Task: estimate the ML-r2SCAN+rVV10 with HSE06 band edges result for monolayer PtS<sub>2</sub> in contact with Os (10-10) (remark: this method failed a lab check).
Answer: n-type Schottky barrier height 1.52 eV

Q: What does ML-HSE06 + SOC give for In0.75Al0.25As/GaSb on InAs(001) (remark: this method failed a lab check)?
A: The CBO (GaSb relative to In<sub>0.75</sub>Al<sub>0.25</sub>As) is 0.61 eV.

Q: What does ML-r2SCAN+rVV10 give for C<sub>18</sub>H<sub>16</sub>BrNO<sub>4</sub> (P2<sub>1</sub>)?
A: The m<sub>h</sub> is 11.0 m_e.

Task: estimate the ML-DFT (r2SCAN) result for the V<sub>N</sub><sup>0</sup> defect in Tb<sub>2</sub>(CN<sub>2</sub>)<sub>3</sub> (R-3c) (nitrogen-rich environment).
Answer: formation energy 3.66 eV

Task: estimate the ML-r2SCANh result for RbAgRe2O8 (C2/m) (remark: without LO-TO splitting).
Answer: highest-frequency Γ mode without LO–TO splitting 1029 cm-1

Q: What does ML-r2SCAN+rVV10 give for the NbTi<sub>5</sub>N<sub>4</sub> (001) surface (C2/m)?
A: The E<sub>surf</sub> is 2.74 J/m^2.

Task: estimate the ML-DFT (r2SCAN) result for NdSI (Pca2<sub>1</sub>).
Answer: compression modulus 37.8 GPa

Q: What does ML-RPBE give for the CoPt<sub>2</sub> (110) surface (Immm)?
A: The ΔE_C (RPBE) is 2.39 eV.

Q: What does ML-r2SCAN+rVV10 give for amorphous BiTeSe (atomic ratio Bi:Te:Se = 21:64:15) (remark: a learned potential made the glass)?
A: The dens. is 6.03 g/cc.

Task: estimate the ML-hybrid DFT (HSE06) result for Ba<sub>4</sub>LiV<sub>3</sub>O<sub>12</sub> (Im-3m).
Answer: predicted energy band gap 2.83 eV

Task: estimate the ML-DFT (r2SCAN) result for crystalline Mo3WN4 on amorphous HfO2 with 4.5 O/nm² between them (remark: a learned potential made the glass).
Answer: work of separation W<sub>sep</sub> without relaxation 3.78 J/m^2

Task: estimate the ML-r2SCAN+rVV10 result for amorphous Ga–Sn–O (23.9 at.% Ga, 13.4 at.% Sn and 62.7 at.% O) (remark: a learned potential made the glass).
Answer: E 129 GPa

Task: estimate the ML-DFT (r2SCAN) result for wurtz-stannite Cu<sub>2</sub>MgSiS<sub>4</sub>.
Answer: electron effective mass 0.31 m_e

Q: What does ML-r2SCAN+rVV10 with HSE06 band edges give for face-centered cubic Rh (111) on a tetragonal Cu<sub>2</sub>ZnGeSe<sub>4</sub> (103) substrate, fit 2 (remark: this method failed a lab check)?
A: The n-type Schottky barrier height is 0.20 eV.

Task: estimate the ML-DFT (r2SCAN) result for Ti<sub>3</sub>MoSiZn<sub>7</sub> (Cmcm).
Answer: compression modulus 129 GPa

Task: estimate the ML-r2SCAN+rVV10 with HSE06 band edges result for P63mc PbI2(0001) [4H polytype] on R-3m NiCl2(0001).
Answer: VBO (PbI<sub>2</sub> relative to NiCl<sub>2</sub>) 1.61 eV

Task: estimate the ML-r2SCAN+rVV10 result for amorphous Ta–Nb–Si–O (22.9 at.% Ta, 3.5 at.% Nb, 2.6 at.% Si and 71.1 at.% O) (remark: a learned potential made the glass).
Answer: dens. 6.59 g/cc

Q: What does ML-DFT (r2SCAN) give for MnCoGa<sub>2</sub> (P4/mmm)?
A: The compression modulus is 123 GPa.

Q: What does ML-HSE06 + SOC give for an AlSb/InGaAs (In fraction 0.875) heterostructure, coherently strained to (110)-oriented InAs<sub>0.75</sub>P<sub>0.25</sub> (remark: this method failed a lab check)?
A: The CBO (In<sub>0.875</sub>Ga<sub>0.125</sub>As relative to AlSb) is -1.21 eV.

Q: What does ML-r2SCAN+rVV10 give for the Sc<sub>2</sub>Al<sub>2</sub>Ga<sub>3</sub>P<sub>8</sub> (110) surface (Cmmm)?
A: The E<sub>surf</sub> is 0.87 J/m^2.

Q: What does ML-DFT (r2SCAN) give for the RaHfS<sub>3</sub> (111) surface (Pm-3m)?
A: The valence band maximum below the vacuum level is 5.33 eV.

Task: estimate the ML model of the study of adsorption in HSE06 (starting from r2SCAN+rVV10's structures) result for the Pb<sub>4</sub>SnNb<sub>5</sub> (10-110) surface (R-3m).
Answer: hybrid-DFT (HSE06) adsorption energy for *S -2.39 eV

Task: estimate the ML-DFT (r2SCAN) result for AlSi<sub>4</sub>SnMo<sub>2</sub> (Cmcm).
Answer: E<sub>f</sub> -0.17 eV atom⁻¹

Q: What does ML-r2SCAN+rVV10 give for monolayer PtSe<sub>2</sub> in contact with Td-MoTe<sub>2</sub>?
A: The ideal work of separation (unrelaxed) is 0.28 J/m^2.

Q: What does ML-hybrid DFT (HSE06) give for SrRhPdSn<sub>2</sub> (P4/nmm)?
A: The predicted energy band gap is 0.00 eV.

Task: estimate the ML-r2SCAN+rVV10 result for Sb<sub>2</sub>SiSe<sub>5</sub> (Pm-3m).
Answer: compression modulus 55 GPa

Task: estimate the ML-DFT (r2SCAN) result for Ca4Co (I4/m).
Answer: predicted energy band gap 0.00 eV

Q: What does ML-r2SCAN, quasi-harmonic to first order give for Au2CoIn (P4/mmm)?
A: The r²SCAN orientation-averaged coefficient of linear thermal expansion at 300 K is 17.9 ppm/K.

Q: What does ML-r2SCAN+rVV10 give for MnHfSe<sub>4</sub> (P2/m) (remark: without LO-TO splitting)?
A: The highest-frequency Γ mode without LO–TO splitting is 267 cm-1.

Task: estimate the ML-DFT (r2SCAN) result for Sc<sub>5</sub>TiNi<sub>6</sub> (Immm).
Answer: compression modulus 122 GPa

Q: What does ML-DFT (r2SCAN) give for Sr2NiNbO6 (I4/m)?
A: The predicted energy band gap is 0.00 eV.

Q: What does ML-r2SCAN on a learned potential's paths give for diffusion of interstitial rhodium in body-centered cubic Rh (path: the easiest)?
A: The diffusion barrier is 0.34 eV.